Surrogate-model predictions

According to estimated r2SCAN+rVV10, orthorhombic HfSi2(010)/tetragonal Zr3Si(100) has a work of separation (WoS) of 3.4 J m⁻².

According to estimated r2SCAN+rVV10, Cccm SrGa2Te4(010) on I-42d AgInSe2(101) has a work of separation (WoS) of 0.4 J m⁻².

At the estimated r2SCAN+rVV10 level, tetragonal TmOI(001)/wurtz-stannite Cu2CdSiS4(010) shows a work of separation (WoS) of 0.23 J m⁻².

According to estimated r2SCAN+rVV10, P21/c ZrO2(11-1) on Fm-3m BaSe(100) has a work of separation (WoS) of 0.57 J m⁻².

According to estimated r2SCAN+rVV10, monoclinic BiSe2(100)/cubic InP(100) has a work of separation (WoS) of 1.52 J m⁻².

According to estimated r2SCAN+rVV10, α-Pa(110)/orthorhombic MgGeN2(010) (remark: this method failed a lab check: work of separation) has a work of separation (WoS) of 3.43 J m⁻².

According to estimated r2SCAN+rVV10, bcc Na(110)/orthorhombic Sb2Se3(100) (remark: this method failed a lab check: work of separation) has a work of separation (WoS) of 0.9 J m⁻².

At the estimated r2SCAN+rVV10 level, C15 NdMg2(111)/rhombohedral Y2C(0001) shows a work of separation (WoS) of 1.8 J m⁻².

According to estimated r2SCAN+rVV10, Fddd TiSi2(001) on P63/mmc Lu(0001) has a work of separation (WoS) of 3.11 J m⁻².

According to estimated r2SCAN+rVV10, rhombohedral Sb(0001)/orthorhombic Ag2BaSnSe4(010) (remark: this method failed a lab check: work of separation) has a work of separation (WoS) of 0.33 J m⁻².

At the estimated r2SCAN+rVV10 level, trigonal CaMg2As2(0001)/rhombohedral RbNdSe2(0001) shows a work of separation (WoS) of 0.29 J m⁻².

According to estimated r2SCAN+rVV10, tetragonal MoSi2(001)/orthorhombic LaScO3(100) (remark: this method failed a lab check: work of separation) has a work of separation (WoS) of 1.9 J m⁻².

At the estimated r2SCAN+rVV10 level, orthorhombic Zr2Se(010)/rhombohedral InSe(0001) (remark: this method failed a lab check: work of separation) shows a work of separation (WoS) of 1.65 J m⁻².

At the estimated r2SCAN+rVV10 level, P6322 BaAl2O4(0001) on P63mc BeO(0001)B shows a work of separation (WoS) of 2.38 J m⁻².

According to estimated r2SCAN+rVV10, the Cu(111)/MgF2(101) interface (remark: this method failed a lab check: a work of adhesion's change between two substrates) has an interfacial cleavage energy of 0.48 J m⁻².

At the estimated r2SCAN+rVV10 level, zircon-type ZrSiO4(100)/tetragonal YPO4(100) shows a work of separation (WoS) of 2.12 J m⁻².